These calculated values have been blurred a little, so none is exact.

We consider the 2D heterostructure MoSeTe/ZrS2 (remark: unreliable, as it has next to no gap; this method failed a lab check: barrier for holes), for which the approximate r2SCAN+rVV10 with HSE06 band edges hole barrier from the lower sheet into the upper is -1.57 eV.
With approximate HSE06 hybrid DFT, the binding energy (positive if they attract) (between neutral defects) for a vacancy of Si next to interstitial O in diamond cubic Si (Fd-3m) is 2.0 eV.
If you need the segregation energy (from the interior of Si) for Bi in place of Ge or Si at the interface of Si0.5Ge0.5 on Si(111) (1.95×10¹⁴ per cm²) (remark: the alloy is an ordered stand-in), approximate r2SCAN meta-GGA gives about 0.01 eV.
System: C on the O site (C_O) in hexagonal lanthanum sesquioxide (remark: the host may rearrange around C_O(+4)); functional: approximate HSE06 hybrid DFT; metastable transition level above valence band (+5/+4): about 1.46 eV.
The approximate r2SCAN meta-GGA result for the binding energy (positive if they attract) (Cl_O(+1) + Li_Ga(+1) → Cl_O–Li_Ga(+2)) of Cl on O's site next to Li on Ga's site in beta-Ga2O3 (C2/m) (remark: the host may rearrange around Cl_O–Li_Ga(+2)) is 0.25 eV.
In the case of the Na–vacancy pair moving on the Zn sublattice in zincblende zinc monosulfide (3- charge state) (remark: The guest and the vacancy have formal charges of one sign, so they may repel, and be kept together only by the definition; In r2SCAN a form with the empty site further from the guest, or the host further rearranged, lies up to 0.3 eV below the lowest compact form; The r2SCAN search in 216 sites also met a path whose top is at only about 0.9 eV), the migration barrier (in all three dimensions) from approximate HSE06 hybrid DFT is about 1.52 eV.
For F on the O site next to Al on the Zn site (F_O–Al_Zn) in InGaZnO4 (indium gallium zinc oxide) (P2/m, monoclinic, an ordered alloy), the lowest energy found relative to the nearest pair (charge +2, 3.85 Å apart) expected from approximate r2SCAN meta-GGA is 0.04 eV.
Our approximate HSE06 hybrid DFT estimate of the transition level below conduction band (+2/+1) for an O vacancy next to F on the O site (V_O–F_O) in m-hafnium(IV) oxide is 1.92 eV.
For a crystalline W3ZrN4/a-Al2O3 gate stack, with 7 O/nm² at the interface (remark: a learned potential made the glass), the approximate r2SCAN meta-GGA unrelaxed work of separation is about 2.91 J/m².
For Hf on Ge's site next to a vacancy of Ge in alpha-quartz GeO2 (P3121) (remark: Hf_Ge–v_Ge(-4) may not be converged; v_Ge(-4) may not be converged; v_Ge can rearrange into a lower defect), we find the approximate PBE0 binding energy (positive if they attract) (Hf_Ge(0) + v_Ge(-4) → Hf_Ge–v_Ge(-4)) to be about 1.40 eV.
System: K in the Al matrix (T = 850 K); functional: approximate r2SCAN meta-GGA; free energy of segregation to grain boundaries: -1.7 eV.
